| Compound | Symmetry | Case | Theory | Lattice thermal conductivity κl in the absence of isotopic disorder [W/(m K)] |
|---|---|---|---|---|
| Ca(OH)F | P212121 | at 300 K | ML-r2SCAN | 3.7 |
| BaSr3TcSn11O16 | Cc | at 300 K | ML-r2SCAN+U | 1.23 |